Estimated by a model fitted to DFT

According to ML-estimated HSE06 hybrid DFT, Si on Hf's site next to interstitial C in HfSiO4 in I41/amd has a pairing energy ((Si(Hf)-Cᵢ)⁰ from Si(Hf)⁰ + Cᵢ⁰, positive if bound) of 2.79 eV.
At the ML-HSE06 hybrid DFT level, a defect pair of a Fe-on-Al substitution and a Ge-on-Al substitution (Fe(Al)–Ge(Al)) in alpha-alumina shows a pairing energy ((Fe(Al)-Ge(Al))⁺³ from Fe(Al)⁺² + Ge(Al)⁺¹, positive if bound) of -0.96 eV.
According to ML-estimated HSE06 hybrid DFT, a defect pair of a S-on-N substitution and a Si-on-N substitution (S(N)–Si(N)) in gallium nitride has a pairing energy (neutral defects, positive if bound) of 2.16 eV.
At the surrogate HSE06 hybrid DFT level, Hf on O's site next to Nb on Hf's site in monoclinic HfO2 in P21/c shows a pairing energy ((Hf(O)-Nb(Hf))⁻³ from Hf(O)⁻² + Nb(Hf)⁻¹, positive if bound) of 1.08 eV.
According to ML-predicted HSE06 hybrid DFT, a defect pair of a Se vacancy defect and Be in an interstitial position (Vac(Se)–Beᵢ) in 2H-tungsten diselenide has a pairing energy ((Vac(Se)-Beᵢ)⁰ from Vac(Se)⁻¹ + Beᵢ⁺¹, positive if bound) of 2.09 eV.
According to surrogate HSE06 hybrid DFT, Sb on B's site next to interstitial H in h-BN in P63/mmc has a pairing energy ((Sb(B)-Hᵢ)⁺¹ from Sb(B)⁰ + Hᵢ⁺¹, positive if bound) of 3.07 eV.
At the ML-HSE06 hybrid DFT level, a defect pair of a Si-on-La substitution and a W-on-La substitution (Si(La)–W(La)) in hexagonal lanthanum oxide in P3̄m1, no. 164 shows a pairing energy ((Si(La)-W(La))⁻⁴ from Si(La)⁻¹ + W(La)⁻³, positive if bound) of 0.61 eV.
According to ML-estimated HSE06 hybrid DFT, Re on Ga's site next to interstitial Li in zinc-blende GaAs in F-43m has a pairing energy ((Re(Ga)-Liᵢ)⁰ from Re(Ga)⁻¹ + Liᵢ⁺¹, positive if bound) of 0.49 eV.
At the ML-HSE06 hybrid DFT level, a defect pair of a Li-on-Si substitution and a N vacancy defect (Li(Si)–Vac(N)) in beta-silicon nitride shows a pairing energy ((Li(Si)-Vac(N))⁻⁴ from Li(Si)⁻³ + Vac(N)⁻¹, positive if bound) of -0.5 eV.
At the ML-predicted HSE06 hybrid DFT level, a defect pair of a Be-on-Ga substitution and a Mo-on-Ga substitution (Be(Ga)–Mo(Ga)) in monoclinic gallium oxide shows a pairing energy ((Be(Ga)-Mo(Ga))⁺² from Be(Ga)⁻¹ + Mo(Ga)⁺³, positive if bound) of 1.4 eV.
At the ML-HSE06 hybrid DFT level, a defect pair of F in an interstitial position and Na in an interstitial position (Fᵢ–Naᵢ) in germanium shows a pairing energy ((Fᵢ-Naᵢ)⁰ from Fᵢ⁻¹ + Naᵢ⁺¹, positive if bound) of 0.53 eV.
At the ML-estimated HSE06 hybrid DFT level, a defect pair of Li in an interstitial position and Li in an interstitial position (Liᵢ–Liᵢ) in 3C-silicon carbide shows a pairing energy (Fermi level at the conduction band minimum, positive if bound) of -0.29 eV.